Machine-learning estimates, not calculations

Task: estimate the ML-estimated r2SCAN+rVV10 result for cubic Ta3Al2C(110) with a hexagonal TiSe(10-10) overlayer.
Answer: work per unit area to separate the interface into two free surfaces 2.43 J/m^2

Task: estimate the ML-estimated r2SCAN+rVV10 result for CuPd(110) on HfN(110) (rock salt structure) (remark: this method has passed no lab check, and failed one on pairs that react).
Answer: reversible work per unit area to separate the interface into two free surfaces 3.69 J/m^2